Estimates from a network trained on simulations for possibly hypothetical materials.

ML-DFT (r2SCAN) run on amorphous Si67P17Al16 oxide (remark: a learned potential made the glass) finished: total dielectric constant (electronic + ionic) = 4.12
ML-r²SCAN+rVV10 run on glassy In–Ge–Se (14 at.% In, 27 at.% Ge and 59 at.% Se) (remark: a learned potential made the glass) finished: Young's modulus of elasticity = 26.1 GPa
ML-DFT (r2SCAN) run on dicalcium diarsenate in C2/c finished: static dielectric constant = 8.8
ML-DD-RSH-CAM run on yttrium(III) nitride in Fm3̄m, interstitial nitrogen (Nᵢ) (remark: further charges may be stable) finished: trap level E_t − E_v (0/−) = 0.94 eV
ML-r²SCAN+rVV10 with HSE06 band edges run on monolayer InSe on Ni(100) (remark: this method failed a lab check) finished: φ_Bn = 0.58 eV
ML-r²SCAN+rVV10 run on Ge₄Sb₃Te₄ in Pmmn finished: formation enthalpy = 0.02 eV atom⁻¹
an ML model of a dielectric-dependent hybrid+SOC run on Bi₀.₅Y₀.₅LuO₃–Ag₀.₅Na₀.₅TaO₃ heterointerface on LaGaO₃(001) (remark: this method failed a lab check) finished: E_c(Na₀.₅Ag₀.₅TaO₃) - E_c(Y₀.₅Bi₀.₅LuO₃) = -1.38 eV
ML-r²SCAN with HSE06's shift run on amorphous Si89La7Y4 oxynitride with 30% N (remark: a learned potential made the glass; this method failed a lab check) finished: predicted Tauc gap energy E_T = 5.30 eV
ML-hybrid DFT (HSE06) run on ordered GeSe₀.₇₅S₀.₂₅ in P1̄, arsenic atom occupying a sulfur lattice site (AsS) (remark: further charges may be stable) finished: trap level E_t − E_v (0/−) = 0.14 eV
ML-r²SCAN+rVV10 with HSE06 band edges run on beta-thallium(I) tellurite, manganese atom occupying a tellurium lattice site (MnTe) (remark: further charges may be stable) finished: trap level E_t − E_v (+/0) = 1.12 eV
ML-r²SCAN with hybrid band edges run on amorphous Sb2Ti2O9 on GaN (remark: a learned potential made the glass; this method failed a lab check) finished: conduction band offset (barrier for electrons) = 0.54 eV
ML-DFT (r2SCAN) run on SrHfSi2O7 in C2 finished: hole effective mass = 2.97 m_0
ML-DFT (r2SCAN) run on DyPtSi in Pnma finished: plasma energy ħω_p = 4.06 eV
ML-r²SCAN+rVV10 with HSE06 band edges run on Rh(111)/PbO(001) (litharge structure) finished: φ_Bn = 0.80 eV
ML-hybrid DFT (HSE06) run on BaHfWO₆ in P312 finished: optical permittivity ε_opt = 3.58
ML-DFT (r2SCAN) run on NbV5Mo4 in P4/mmm, (110) surface finished: E_vac − E_F = 4.67 eV
ML-DFT (r2SCAN) run on Sr₈C in I4/mmm finished: plasma energy ħω_p = 1.95 eV
ML-r²SCAN+rVV10 run on MgGaAlTe4 in I-4 finished: hole effective mass = 0.74 m_0
ML-DFT (r2SCAN) run on SrHfSiO5 in C2/c (remark: without LO-TO splitting) finished: highest-frequency Γ mode without LO–TO splitting = 979 cm^-1
an ML model of a dielectric-dependent hybrid+SOC run on Bi₀.₅La₀.₅YO₃–Ba₀.₅Ca₀.₅Zr₀.₂₅Hf₀.₇₅O₃ heterointerface on BaZrO₃(001) (remark: this method failed a lab check) finished: E_c(Ba₀.₅Ca₀.₅Zr₀.₂₅Hf₀.₇₅O₃) - E_c(La₀.₅Bi₀.₅YO₃) = 0.62 eV
an ML model of a dielectric-dependent hybrid+SOC run on β-Ga₁.₇₅Al₀.₂₅O₃–β-In₀.₅Al₀.₅GaO₃ heterointerface on β-Al₁.₂₅Ga₀.₇₅O₃(001) (remark: this method failed a lab check) finished: E_c(β-Al₀.₅In₀.₅GaO₃) - E_c(β-Al₀.₂₅Ga₁.₇₅O₃) = -0.36 eV
ML-r²SCAN+rVV10 with HSE06 band edges run on tetragonal NdOBr(001)/cubic BaZrO₃(100) heterostructure (remark: 4f levels left out) finished: E_v(NdOBr) - E_v(BaZrO₃) = -1.90 eV
ML-DFT (r2SCAN) run on Ba₁₆Zr₂VSn₄As₄Pd₆ in Pm finished: formation enthalpy = -0.81 eV atom⁻¹
an ML model of a dielectric-dependent hybrid+SOC run on β-Al1.5In0.25Ga0.25O3/β-Al0.75In0.5Ga0.75O3 on β-Al0.5Ga1.5O3(010) (remark: this method failed a lab check) finished: E_v(β-Al₁.₅In₀.₂₅Ga₀.₂₅O₃) - E_v(β-Al₀.₇₅In₀.₅Ga₀.₇₅O₃) = -0.27 eV